Machine-learning estimates, not calculations

formula; functional; remark; result
iridium(001)/lanthanum oxyorthosilicate (−101); ML-r2SCAN+rVV10; this method failed a lab check: a work of adhesion's change between two substrates; interface separation energy 1.28 J/m^2
Fm-3m Pt(111) on R-3c InBO3(10-14); ML-r2SCAN+rVV10; this method failed a lab check: work of separation; work of separation per unit area 1.19 J/m^2
tungsten disilicide (101) (I4/mmm) deposited on tungsten(100) (Im-3m); ML-r2SCAN+rVV10; -; work of separation per unit area 4.93 J/m^2
SnF3(100) (Fm-3m) deposited on copper gallium oxide (01-12) (R-3m); ML-r2SCAN+rVV10; -; work of separation per unit area 0.68 J/m^2
gallium(III) selenide (010) (Cc) deposited on Zn3Mo2O9(001) (P21/m); ML-r2SCAN+rVV10; -; work of separation per unit area 0.46 J/m^2
hafnium nitride (100) (Fm-3m) deposited on NbRuSb(100) (F-43m); ML-r2SCAN+rVV10; this method failed a lab check: work of separation; work of separation per unit area 2.79 J/m^2
YPt2(111) (Fd-3m) deposited on praseodymium dihydride (111) (Fm-3m); ML-r2SCAN+rVV10; -; work of separation per unit area 2.47 J/m^2
P63mc Ru7B3(10-10) on P21/m In6S7(001); ML-r2SCAN+rVV10; this method failed a lab check: work of separation; work of separation per unit area 2.11 J/m^2
LaCd(110) (Pm-3m) deposited on SRO(010) (Pnma); ML-r2SCAN+rVV10; -; work of separation per unit area 3.45 J/m^2
Fm-3m Co(111) on P-3m1 MgCl2(0001); ML-r2SCAN+rVV10; this method failed a lab check: work of separation; work of separation per unit area 0.32 J/m^2
P42/ncm AuI(001) on I4/mmm BaO2(001); ML-r2SCAN+rVV10; -; work of separation per unit area 0.29 J/m^2
P6/mmm LaCu2(10-11) on I4/mcm Pt3Ge(112); ML-r2SCAN+rVV10; -; work of separation per unit area 3.41 J/m^2
P4/nmm ZrSiSe(001) on P63mc MoN(10-10); ML-r2SCAN+rVV10; -; work of separation per unit area 0.71 J/m^2
NbPd3(112) (I4/mmm) deposited on terbium(10-10) (P63/mmc); ML-r2SCAN+rVV10; -; work of separation per unit area 3.37 J/m^2
niobium carbide (100) (Fm-3m) deposited on scandium monoselenide (100) (Fm-3m); ML-r2SCAN+rVV10; -; work of separation per unit area 1.12 J/m^2
cerium(001)/yttrium orthosilicate (001); ML-r2SCAN+rVV10; this method failed a lab check: a work of adhesion's change between two substrates; interface separation energy 1.47 J/m^2